These calculated values have been blurred a little, so none is exact

{"formula": "monoclinic HfO2", "case": "C on O's site next to Ta on Hf's site", "xc": "approximate HSE06", "remark": "the host may rearrange around C_O–Ta_Hf(+5); C_O–Ta_Hf(+5) may not be converged", "+5/+4 level, VBM-referenced [eV]": 2.34}
{"formula": "wurtzite AlN", "sg": "P63mc", "case": "Ga_Al-S_N complex", "xc": "approximate HSE06", "transition level for +1/0 relative to the VBM [eV]": 5.05}
{"formula": "tungstenite (WS2)", "sg": "P63/mmc", "case": "Cl_S-V_S complex", "xc": "approximate HSE06", "+1/0 thermodynamic level (from VBM) [eV]": 0.46}
{"formula": "rutile SnO2", "case": "Ga at a site normally held by Sn and Ga at a site normally held by Sn on neighbouring sites", "xc": "approximate HSE06", "transition level above valence band (-1/-2) [eV]": 0.89}
{"formula": "α-quartz SiO2", "case": "S_O-V_O complex", "xc": "approximate HSE06", "remark": "S_O–v_O(+2) has rearranged away from the named sites; S_O–v_O(+2) may not be converged", "+2/0 thermodynamic level (from VBM) [eV]": 1.98}
{"formula": "α-Al2O3", "sg": "R-3c", "case": "nearest-neighbor pair of C on the Al site and a C_Al substitution", "xc": "approximate HSE06", "remark": "C_Al–C_Al(-4) may not be converged", "-2/-4 level relative to the VBM [eV]": 5.81}
{"formula": "cubic diamond (C)", "case": "N substituting for C and a vacant C site side by side", "xc": "approximate HSE06", "transition level for -1/-2 relative to the VBM [eV]": 4.62}
{"formula": "BN", "sg": "F-43m", "case": "C at a site normally held by N next to C on the N sublattice", "xc": "approximate HSE06", "transition level for -1/-2 relative to the VBM [eV]": 2.36}